# Properties predicted by machine learning (not simulated directly)

Q: What does ML-r²SCAN+rVV10 give for a stack of two Sc2FeTe4 monolayers (remark: this method failed a lab check)?
A: The work of separation is 0.311 J/m².

Task: estimate the ML-r²SCAN+rVV10 result for bilayer ZrTiTe4 (remark: this method failed a lab check).
Answer: work of separation 0.343 J/m²

Task: estimate the ML-r²SCAN+rVV10 result for a stack of two ZnFe2Se4 monolayers (remark: this method failed a lab check).
Answer: work of separation 0.361 J/m²

Q: What does ML-r²SCAN+rVV10 give for a stack of two CrI3 monolayers (remark: this method failed a lab check)?
A: The work of separation is 0.212 J/m².

Q: What does ML-r²SCAN+rVV10 give for a stack of two CuCl(OH) monolayers (remark: this method failed a lab check)?
A: The work of separation is 0.449 J/m².

Task: estimate the ML-r²SCAN+rVV10 result for a stack of two NbPt2Te3 monolayers (remark: this method failed a lab check).
Answer: work of separation 0.396 J/m²

Task: estimate the ML-r²SCAN+rVV10 result for bilayer HfSbBr (remark: this method failed a lab check).
Answer: work of separation 0.280 J/m²

Q: What does ML-r²SCAN+rVV10 give for a stack of two TaTe2I2 monolayers (remark: this method failed a lab check)?
A: The work of separation is 0.243 J/m².

Q: What does ML-r²SCAN+rVV10 give for a stack of two ThNBr monolayers (remark: this method failed a lab check)?
A: The work of separation is 0.368 J/m².

Task: estimate the ML-r²SCAN+rVV10 result for bilayer MnCaTe4 (remark: this method failed a lab check).
Answer: work of separation 0.386 J/m²

Task: estimate the ML-r²SCAN+rVV10 result for a stack of two NbRhTe3 monolayers (remark: this method failed a lab check).
Answer: work of separation 0.372 J/m²

Task: estimate the ML-r²SCAN+rVV10 result for bilayer TaVTe5 (remark: this method failed a lab check).
Answer: work of separation 0.356 J/m²

Q: What does ML-r²SCAN+rVV10 give for a stack of two Mg3Si4O10(OH)2 monolayers (remark: this method failed a lab check)?
A: The work of separation is 0.247 J/m².

Q: What does ML-r²SCAN+rVV10 give for bilayer ThMn2Te2 (remark: this method failed a lab check)?
A: The work of separation is 0.333 J/m².

Q: What does ML-r²SCAN+rVV10 give for a stack of two CoZnS4 monolayers (remark: this method failed a lab check)?
A: The work of separation is 0.638 J/m².

Q: What does ML-r²SCAN+rVV10 give for bilayer Ba2CoO2Br2 (remark: this method failed a lab check)?
A: The work of separation is 0.339 J/m².

Q: What does ML-r²SCAN+rVV10 give for a stack of two Ni(OH)2 monolayers (remark: this method failed a lab check)?
A: The work of separation is 0.643 J/m².

Task: estimate the ML-r²SCAN+rVV10 result for bilayer Zn2In2S5 (remark: this method failed a lab check).
Answer: work of separation 0.521 J/m²

Task: estimate the ML-r²SCAN+rVV10 result for a stack of two NbOCl2 monolayers (remark: this method failed a lab check).
Answer: work of separation 0.218 J/m²

Task: estimate the ML-r²SCAN+rVV10 result for a stack of two TiTeSe monolayers (remark: this method failed a lab check).
Answer: work of separation 0.331 J/m²

Task: estimate the ML-r²SCAN+rVV10 result for a stack of two Th2CuTe4 monolayers (remark: this method failed a lab check).
Answer: work of separation 0.303 J/m²

Q: What does ML-r²SCAN+rVV10 give for a stack of two MgTl2S4 monolayers (remark: this method failed a lab check)?
A: The work of separation is 0.307 J/m².

Task: estimate the ML-r²SCAN+rVV10 result for bilayer CuNi2S (remark: this method failed a lab check).
Answer: work of separation 0.444 J/m²

Task: estimate the ML-r²SCAN+rVV10 result for bilayer RuOCl2 (remark: this method failed a lab check).
Answer: work of separation 0.270 J/m²